Estimated by a model fitted to DFT

Within ML-predicted HSE06, As on O's site next to Y on Sn's site in alpha-SnO (P4/nmm) is found to have a binding energy Eb (n-type limit, EF = Ec, positive means attraction) of 0.34 eV.